Estimated by a model fitted to DFT

Compound, Theory, Remark, Work of separation [J/m²]
Pm-3m MgAu(100) on P21/c ZrO2(110), ML-r2SCAN+rVV10, this method failed a lab check: work of separation, 1.42
tetragonal ZnP2 (001)/tetragonal Cu2ZnSnSe4 (100) interface, ML-r2SCAN+rVV10, -, 0.82